Values estimated by a neural network (not calculations).

We ran ML-HSE06 + spin-orbit coupling on the ZnCdS (Zn fraction 0.125)/AlAsSb (Sb fraction 0.625) heterojunction, pseudomorphic on GaSb(001) (remark: this method failed a lab check) and found that its conduction band offset ΔE$_c$ (positive if lower in the first layer) is 0.9 eV. When the HgMgSe (Hg fraction 0.25)/CdSe heterojunction, pseudomorphic on InAs(001) is calculated with ML-HSE06 + spin-orbit coupling (remark: this method failed a lab check), the conduction band offset ΔE$_c$ (positive if lower in the first layer) is -0.4 eV. When Al0.0625Ga0.9375As0.375P0.625/InP0.75Sb0.25 on Ge(001) is calculated with ML-HSE06 + spin-orbit coupling (remark: this method failed a lab check), the conduction band offset ΔE$_c$ (positive if lower in the first layer) is -0.4 eV. When InP/Hg0.1875Cd0.8125S on InP(110) is calculated with ML-HSE06 + spin-orbit coupling (remark: this method failed a lab check), the conduction band offset ΔE$_c$ (positive if lower in the first layer) is -0.4 eV. We ran ML-HSE06 + spin-orbit coupling on the Al$_{0.25}$Ga$_{0.75}$As$_{0.375}$P$_{0.625}$/InGaP (In fraction 0.3125) heterojunction, pseudomorphic on GaAs(110) (remark: this method failed a lab check) and found that its conduction band offset ΔE$_c$ (positive if lower in the first layer) is 0.0 eV. We ran ML-HSE06 + spin-orbit coupling on the CdSeTe (Te fraction 0.1875)/AlAsSb (Sb fraction 0.375) heterojunction, pseudomorphic on GaSb(001) (remark: this method failed a lab check) and found that its conduction band offset ΔE$_c$ (positive if lower in the first layer) is 0.8 eV. We ran ML-HSE06 + spin-orbit coupling on the Hg$_{0.3125}$Zn$_{0.6875}$Se$_{0.5625}$Te$_{0.4375}$/In$_{0.25}$Al$_{0.75}$P$_{0.5}$Sb$_{0.5}$ heterojunction, pseudomorphic on InP(110) (remark: this method failed a lab check) and found that its conduction band offset ΔE$_c$ (positive if lower in the first layer) is 0.6 eV. When the In$_{0.9375}$Ga$_{0.0625}$As$_{0.5625}$Sb$_{0.4375}$/ZnMgSe (Zn fraction 0.0625) heterojunction, pseudomorphic on InP(001) is calculated with ML-HSE06 + spin-orbit coupling (remark: this method failed a lab check), the conduction band offset ΔE$_c$ (positive if lower in the first layer) is 0.9 eV. When Al0.0625Ga0.9375As0.5Sb0.5/ZnSe0.875Te0.125 on InP(001) is calculated with ML-HSE06 + spin-orbit coupling (remark: this method failed a lab check), the conduction band offset ΔE$_c$ (positive if lower in the first layer) is 0.0 eV. When Zn0.875Cd0.125Se/Zn0.8125Cd0.1875S0.1875Se0.8125 on InP(001) is calculated with ML-HSE06 + spin-orbit coupling (remark: this method failed a lab check), the conduction band offset ΔE$_c$ (positive if lower in the first layer) is 0.0 eV. We ran ML-HSE06 + spin-orbit coupling on the GaAsSb (Sb fraction 0.125)/InGaAs (In fraction 0.125) heterojunction, pseudomorphic on In$_{0.125}$Al$_{0.875}$As(001) (remark: this method failed a lab check) and found that its conduction band offset ΔE$_c$ (positive if lower in the first layer) is -0.1 eV. When Si0.75Ge0.25/Si0.96875Ge0.03125 on Si0.75Ge0.25(001) is calculated with ML-HSE06 + spin-orbit coupling (remark: this method failed a lab check), the conduction band offset ΔE$_c$ (positive if lower in the first layer) is -0.2 eV. We ran ML-HSE06 + spin-orbit coupling on CdS0.8125Se0.1875/GaAs0.75Sb0.25 on GaAs(001) (remark: this method failed a lab check) and found that its conduction band offset ΔE$_c$ (positive if lower in the first layer) is 0.6 eV. When the SiGe (Ge fraction 0.4375)/GeSn (Sn fraction 0.0625) heterojunction, pseudomorphic on Si$_{0.21875}$Ge$_{0.78125}$(110) is calculated with ML-HSE06 + spin-orbit coupling (remark: this method failed a lab check), the conduction band offset ΔE$_c$ (positive if lower in the first layer) is 0.0 eV. We ran ML-HSE06 + spin-orbit coupling on the GaAsSb (Sb fraction 0.6875)/In$_{0.5}$Ga$_{0.5}$As$_{0.25}$P$_{0.75}$ heterojunction, pseudomorphic on InP(001) (remark: this method failed a lab check) and found that its conduction band offset ΔE$_c$ (positive if lower in the first layer) is -0.2 eV. We ran ML-HSE06 + spin-orbit coupling on the GaAsP (P fraction 0.4375)/In$_{0.25}$Ga$_{0.75}$As$_{0.0625}$P$_{0.9375}$ heterojunction, pseudomorphic on AlAs(001) (remark: this method failed a lab check) and found that its conduction band offset ΔE$_c$ (positive if lower in the first layer) is 0.0 eV. We ran ML-HSE06 + spin-orbit coupling on Al0.625Ga0.375As0.5Sb0.5/InAs0.5P0.5 on In0.25Ga0.75As(001) (remark: this method failed a lab check) and found that its conduction band offset ΔE$_c$ (positive if lower in the first layer) is -0.8 eV. We ran ML-HSE06 + spin-orbit coupling on In0.375Ga0.625P/Al0.4375Ga0.5625As0.8125P0.1875 on Zn0.375Cd0.25Mg0.375Se(001) (remark: this method failed a lab check) and found that its conduction band offset ΔE$_c$ (positive if lower in the first layer) is 0.1 eV. We ran ML-HSE06 + spin-orbit coupling on the CdMgSe (Cd fraction 0.0625)/InAsSb (Sb fraction 0.125) heterojunction, pseudomorphic on In$_{0.125}$Al$_{0.875}$Sb(001) (remark: this method failed a lab check) and found that its conduction band offset ΔE$_c$ (positive if lower in the first layer) is -1.2 eV. When the InGaAs (In fraction 0.125)/In$_{0.125}$Al$_{0.875}$As$_{0.0625}$P$_{0.9375}$ heterojunction, pseudomorphic on GaSb(001) is calculated with ML-HSE06 + spin-orbit coupling (remark: this method failed a lab check), the conduction band offset ΔE$_c$ (positive if lower in the first layer) is 0.4 eV. When the In$_{0.1875}$Al$_{0.5}$Ga$_{0.3125}$Sb/Al$_{0.125}$Ga$_{0.875}$As$_{0.3125}$Sb$_{0.6875}$ heterojunction, pseudomorphic on InAs$_{0.9375}$Sb$_{0.0625}$(001) is calculated with ML-HSE06 + spin-orbit coupling (remark: this method failed a lab check), the conduction band offset ΔE$_c$ (positive if lower in the first layer) is -0.6 eV. When the In$_{0.0625}$Al$_{0.1875}$Ga$_{0.75}$Sb/AlAsSb (Sb fraction 0.9375) heterojunction, pseudomorphic on GaSb(001) is calculated with ML-HSE06 + spin-orbit coupling (remark: this method failed a lab check), the conduction band offset ΔE$_c$ (positive if lower in the first layer) is 0.3 eV. We ran ML-HSE06 + spin-orbit coupling on the In$_{0.125}$Ga$_{0.875}$As$_{0.5}$P$_{0.5}$/AlAs heterojunction, pseudomorphic on AlAs$_{0.1875}$P$_{0.8125}$(001) (remark: this method failed a lab check) and found that its conduction band offset ΔE$_c$ (positive if lower in the first layer) is -0.4 eV. We ran ML-HSE06 + spin-orbit coupling on the ZnSTe (Te fraction 0.875)/AlAs heterojunction, pseudomorphic on InP(001) (remark: this method failed a lab check) and found that its conduction band offset ΔE$_c$ (positive if lower in the first layer) is -0.5 eV. When the InAs/InAlAs (In fraction 0.375) heterojunction, pseudomorphic on GaSb(001) is calculated with ML-HSE06 + spin-orbit coupling (remark: this method failed a lab check), the conduction band offset ΔE$_c$ (positive if lower in the first layer) is 0.8 eV. We ran ML-HSE06 + spin-orbit coupling on GaSb/MgSe0.9375Te0.0625 on InP(001) (remark: this method failed a lab check) and found that its conduction band offset ΔE$_c$ (positive if lower in the first layer) is 0.1 eV. When the In$_{0.875}$Al$_{0.125}$As$_{0.625}$P$_{0.375}$/GaP heterojunction, pseudomorphic on InP(110) is calculated with ML-HSE06 + spin-orbit coupling (remark: this method failed a lab check), the conduction band offset ΔE$_c$ (positive if lower in the first layer) is 0.0 eV. We ran ML-HSE06 + spin-orbit coupling on GaAs0.875Sb0.125/Al0.4375Ga0.5625As on AlAs(001) (remark: this method failed a lab check) and found that its conduction band offset ΔE$_c$ (positive if lower in the first layer) is 0.4 eV. We ran ML-HSE06 + spin-orbit coupling on the Ge/Al$_{0.5}$Ga$_{0.5}$As$_{0.3125}$Sb$_{0.6875}$ heterojunction, pseudomorphic on Si$_{0.75}$Ge$_{0.25}$(001) (remark: this method failed a lab check) and found that its conduction band offset ΔE$_c$ (positive if lower in the first layer) is -0.1 eV. We ran ML-HSE06 + spin-orbit coupling on the MgS/SiGe (Ge fraction 0.9375) heterojunction, pseudomorphic on Si$_{0.21875}$Ge$_{0.78125}$(110) (remark: this method failed a lab check) and found that its conduction band offset ΔE$_c$ (positive if lower in the first layer) is -0.5 eV. When the In$_{0.0625}$Al$_{0.9375}$As$_{0.1875}$P$_{0.8125}$/InAlAs (In fraction 0.25) heterojunction, pseudomorphic on CdTe(110) is calculated with ML-HSE06 + spin-orbit coupling (remark: this method failed a lab check), the conduction band offset ΔE$_c$ (positive if lower in the first layer) is 0.2 eV. When In0.4375Al0.5625As/GaAs0.5Sb0.5 on InAs0.75P0.25(001) is calculated with ML-HSE06 + spin-orbit coupling (remark: this method failed a lab check), the conduction band offset ΔE$_c$ (positive if lower in the first layer) is -0.2 eV.